Surrogate-model predictions

1. β-Ga2O3, complex of B replacing a Ga atom and Se replacing an O atom: estimated HSE06 binding energy of the +2 complex 1.14 eV
2. wurtzite BeO in P63mc, Si at a Be site beside Re in place of one Be atom: surrogate HSE06 (remark: shallow levels aren't counted) E_C − ε(+2/+1) 4.23 eV
3. orthorhombic Si2N2O, Ta on Si's site next to a vacancy of N: surrogate HSE06 binding energy (positive if they attract) (Ta_Si(+1) + v_N(-1) → Ta_Si–v_N(0)) 3.15 eV
4. zinc-blende InP in F-43m, complex of a vacant In site and the Ga_In substitutional defect at nearest-neighbour separation: ML-HSE06 binding energy (positive if they attract) (between neutral defects) 0.1 eV
5. Al in Fm-3m, N substituting Al and migrating via a Al vacancy, fcc: surrogate r2SCAN kinetic barrier to long-range diffusion 1.43 eV
6. HfO2 in Pca21, Hf_O-O_i pair: estimated HSE06 (remark: shallow levels aren't counted) (+4/+2) level measured from the valence band maximum 2.76 eV
7. zinc-blende GaAs, first-neighbour pair formed by Ca on the Ga sublattice and one N atom in an interstitial position: ML-estimated HSE06 binding energy, neutral complex from neutral partners 1.05 eV
8. AlN in P63mc, Mo migration by the interstitial mechanism, wurtzite, charge 0: ML-r2SCAN diffusion barrier 2.27 eV
9. diamond cubic Si in Fd-3m, 1NN complex of Pd on the Si sublattice with Sb on the Si sublattice: estimated HSE06 fixed-charge binding energy (q = -1) 0.69 eV
10. diamond, single F atom replacing C paired with Sn on the C sublattice at nearest-neighbour distance: surrogate HSE06 (remark: shallow levels aren't counted) thermodynamic 0/-1 level above the valence band 2.96 eV
11. wurtzite ZnO, complex of a Li_Zn substitution and a C atom at an interstitial site: ML-estimated HSE06 binding energy of the +1 complex 1.97 eV
12. monoclinic ZrO2, S_O-Be_i complex: surrogate HSE06 charge-neutral pair binding energy 0.37 eV
13. theta-Al2O3 in C2/m, substitutional La on the Al site and a single Na atom replacing Al side by side: estimated HSE06 charge-conserving binding energy for La_Al(0) + Na_Al(-2) → La_Al–Na_Al(-2) 0.24 eV
14. α-quartz GeO2, P on the Ge sublattice and the N_i defect on neighbouring sites: ML-HSE06 (remark: shallow levels aren't counted) thermodynamic charge transition level (+1/0) from the valence band 2.39 eV
15. low quartz (SiO2), complex of B substituting for Si and a single O interstitial at nearest-neighbour separation: surrogate HSE06 binding energy of the complex formed via B_Si(-1) + O_i(0) → B_Si–O_i(-1) 0.64 eV
16. zinc-blende GaP, C_P-V_P pair carrying total charge 0: surrogate r2SCAN kinetic barrier to long-range diffusion 2.75 eV